compound; method; remark; result
a-TaO1.52N0.65/Si; ML-r2SCAN with hybrid band edges; "a learned potential made the glass; this method failed a lab check"; CBM of Ta1O1.52N0.65 relative to Si 0.21 eV
a-Mg2Lu2O5/GaN; ML-r2SCAN with hybrid band edges; "a learned potential made the glass; this method failed a lab check"; CBM of Mg2Lu2O5 relative to GaN 1.15 eV
a-ScYO3/ML WS2; ML-r2SCAN with hybrid band edges; "a learned potential made the glass; this method failed a lab check"; CBM of ScYO3 relative to WS2 2.97 eV
a-Ti0.8Hf0.2O1.45N0.36/ML MoS2; ML-r2SCAN with hybrid band edges; "a learned potential made the glass; this method failed a lab check"; CBM of Ti0.8Hf0.2O1.45N0.36 relative to MoS2 0.50 eV
a-Al0.8Sn0.2O1.6/GaAs; ML-r2SCAN with hybrid band edges; "a learned potential made the glass; this method failed a lab check"; CBM of Al0.8Sn0.2O1.6 relative to GaAs 0.73 eV
a-Be0.6Tb0.4Te1.2/GaN; ML-r2SCAN with hybrid band edges; "a learned potential made the glass; this method failed a lab check; 4f levels left out"; CBM of Be0.6Tb0.4Te1.2 relative to GaN 1.24 eV
amorphous SiSe2 on InGaAs2; ML-r2SCAN with hybrid band edges, after melting in r2SCAN; this method failed a lab check; CBM of SiSe2 relative to InGaAs2 2.39 eV
a-Ga0.7Mg0.3O1.16N0.13/GaN; ML-r2SCAN with hybrid band edges; "a learned potential made the glass; this method failed a lab check"; CBM of Ga0.7Mg0.3O1.16N0.13 relative to GaN 0.42 eV
a-Nd0.8Sm0.2O1.5/InGaAs2; ML-r2SCAN with hybrid band edges; "a learned potential made the glass; this method failed a lab check; 4f levels left out"; CBM of Nd0.8Sm0.2O1.5 relative to InGaAs2 2.46 eV
a-Si0.9Ba0.1O1.9/4H-SiC; ML-r2SCAN with hybrid band edges; "a learned potential made the glass; this method failed a lab check"; CBM of Si0.9Ba0.1O1.9 relative to 4H-SiC 2.67 eV
a-La0.7Be0.3O1.35/ML WS2; ML-r2SCAN with hybrid band edges; "a learned potential made the glass; this method failed a lab check"; CBM of La0.7Be0.3O1.35 relative to WS2 3.50 eV
a-Ca2Sc2O5/Si3Ge; ML-r2SCAN with hybrid band edges; "a learned potential made the glass; this method failed a lab check"; CBM of Ca2Sc2O5 relative to Si3Ge 1.85 eV
amorphous Ta0.7Sn0.3O1.15 on 4H-SiC; ML-r2SCAN with hybrid band edges; "a learned potential made the glass; this method failed a lab check"; CBM of Ta0.7Sn0.3O1.15 relative to 4H-SiC -0.10 eV
a-Zr0.9Sn0.1O2/GaN; ML-r2SCAN with hybrid band edges; "a learned potential made the glass; this method failed a lab check"; CBM of Zr0.9Sn0.1O2 relative to GaN 0.97 eV
a-Tm0.9Er0.1O1.5/4H-SiC; ML-r2SCAN with hybrid band edges; "a learned potential made the glass; this method failed a lab check; 4f levels left out"; CBM of Tm0.9Er0.1O1.5 relative to 4H-SiC -0.06 eV
a-Ti0.5Zn0.5O1.09N0.27/ML WS2; ML-r2SCAN with hybrid band edges; "a learned potential made the glass; this method failed a lab check"; CBM of Ti0.5Zn0.5O1.09N0.27 relative to WS2 0.96 eV
a-Ga0.9Ac0.1O1.5/4H-SiC; ML-r2SCAN with hybrid band edges; "a learned potential made the glass; this method failed a lab check"; CBM of Ga0.9Ac0.1O1.5 relative to 4H-SiC -0.84 eV
a-Hf0.9Sc0.1O1.95/ML WSe2; ML-r2SCAN with hybrid band edges; "a learned potential made the glass; this method failed a lab check"; CBM of Hf0.9Sc0.1O1.95 relative to WSe2 1.58 eV
a-Si0.7In0.3O1.35N0.34/4H-SiC; ML-r2SCAN with hybrid band edges; "a learned potential made the glass; this method failed a lab check"; CBM of Si0.7In0.3O1.35N0.34 relative to 4H-SiC 0.03 eV
a-Ga0.8Al0.2O1.5/InGaAs2; ML-r2SCAN with hybrid band edges; "a learned potential made the glass; this method failed a lab check"; CBM of Ga0.8Al0.2O1.5 relative to InGaAs2 1.03 eV
a-Si0.7Mg0.3O1.7/GaN; ML-r2SCAN with hybrid band edges; "a learned potential made the glass; this method failed a lab check"; CBM of Si0.7Mg0.3O1.7 relative to GaN 3.55 eV
amorphous SmScO3 on GaN; ML-r2SCAN with hybrid band edges; "a learned potential made the glass; this method failed a lab check; 4f levels left out"; CBM of SmScO3 relative to GaN 1.49 eV
amorphous Al0.5Ta0.5O1.45N0.36 on 4H-SiC; ML-r2SCAN with hybrid band edges; "a learned potential made the glass; this method failed a lab check"; CBM of Al0.5Ta0.5O1.45N0.36 relative to 4H-SiC 0.10 eV
a-Sc2Ti2O7/GaAs; ML-r2SCAN with hybrid band edges; "a learned potential made the glass; this method failed a lab check"; CBM of Sc2Ti2O7 relative to GaAs 1.06 eV
a-Zr0.8Si0.2O2/ML MoS2; ML-r2SCAN with hybrid band edges; "a learned potential made the glass; this method failed a lab check"; CBM of Zr0.8Si0.2O2 relative to MoS2 1.95 eV
a-Al0.9B0.1O1.5/4H-SiC; ML-r2SCAN with hybrid band edges; "a learned potential made the glass; this method failed a lab check"; CBM of Al0.9B0.1O1.5 relative to 4H-SiC 1.11 eV
a-Lu0.6Nb0.4O1.9/4H-SiC; ML-r2SCAN with hybrid band edges; "a learned potential made the glass; this method failed a lab check"; CBM of Lu0.6Nb0.4O1.9 relative to 4H-SiC -0.13 eV
a-B0.6Ba0.4O1.11N0.12/ML MoS2; ML-r2SCAN with hybrid band edges; "a learned potential made the glass; this method failed a lab check"; CBM of B0.6Ba0.4O1.11N0.12 relative to MoS2 3.53 eV
a-Si0.6Zr0.4O1.71N0.19/Ge; ML-r2SCAN with hybrid band edges; "a learned potential made the glass; this method failed a lab check"; CBM of Si0.6Zr0.4O1.71N0.19 relative to Ge 2.99 eV
a-Ti0.6Pr0.4O1.8/4H-SiC; ML-r2SCAN with hybrid band edges; "a learned potential made the glass; this method failed a lab check; 4f levels left out"; CBM of Ti0.6Pr0.4O1.8 relative to 4H-SiC -0.17 eV
a-Be0.9Si0.1O1.1/Si; ML-r2SCAN with hybrid band edges; "a learned potential made the glass; this method failed a lab check"; CBM of Be0.9Si0.1O1.1 relative to Si 2.66 eV
a-ZnO/InAs; ML-r2SCAN with hybrid band edges; "a learned potential made the glass; this method failed a lab check"; CBM of ZnO relative to InAs 0.87 eV